Properties predicted by machine learning for known or invented materials

formula & symmetry & case & functional & remark & result \\
\hline
CaYAl11GaGeRh3 & P4mm & - & ML-r²SCAN & - & unscreened plasma frequency 4.00 eV \\
amorphous C37B45H18 at 2.261 g/cm³ & - & - & ML-r²SCAN+rVV10 & a learned potential made the glass & Young's modulus of elasticity 267 GPa \\
In$_{x}$Ga$_{1-x}$As (x = 0.5)/In$_{x}$Al$_{1-x}$As (x = 0.5625) heterojunction, (001) orientation, at the in-plane lattice constant of GaAs & - & - & ML-HSE06 with spin–orbit coupling & this method failed a lab check & conduction band offset (In$_{0.5625}$Al$_{0.4375}$As relative to In$_{0.5}$Ga$_{0.5}$As) 0.39 eV \\
(NH$_{4}$)$_{2}$S$_{2}$O$_{5}$ & Pnma, no. 62 & - & ML-r²SCAN+rVV10 & - & hole effective mass 11.9 m₀ \\
amorphous Fe70B11C12Co7 & - & - & ML-r²SCAN & a learned potential made the glass & energy of formation from the elements 0.13 eV per atom \\
Rh & - & Zn at infinite dilution & ML-r²SCAN & - & solution energy relative to the elemental solute -0.59 eV \\
Cmcm Ta$_{3}$N$_{5}$ (001) with a F$\bar{4}$3m GaAs (111)B overlayer & - & - & ML-r²SCAN+rVV10 with HSE06 band edges & - & valence band offset (GaAs relative to Ta$_{3}$N$_{5}$) 1.45 eV \\
Ti5Pd3 & P4/mmm & (105) surface & ML-r²SCAN & - & work function Φ 4.14 eV \\
BaAu2SiTe4 & C2221 & - & ML-r²SCAN & - & ion-clamped dielectric constant 9.0 \\
P4$_{2}$/mnm V$_{8}$N (100)/Pm$\bar{3}$m HoRh (111) interface & - & - & ML-r²SCAN+rVV10 & this method failed a lab check & work of separation 4.07 J m-2 \\
Y2Hf3N6 & C2/m & - & ML-r²SCAN & - & estimated band-gap energy 0.94 eV \\
BiTh$_{2}$Te$_{3}$ (001) & P$\bar{4}$m2, no. 115 & - & ML-r²SCAN+rVV10 & - & work function Φ 4.06 eV \\